Estimated by a model fitted to DFT

ML-HSE06 run on alpha-Al2O3 [R-3c], interstitial F next to interstitial Mn finished: energy gain upon F_i(0) + Mn_i(+2) → F_i–Mn_i(+2) = 1.56 eV
ML-HSE06 run on HfO2 [Pca21], nearest-neighbor pair of a sodium atom at an interstitial site and a titanium atom occupying a hafnium site finished: binding energy of the -1 complex = 0.91 eV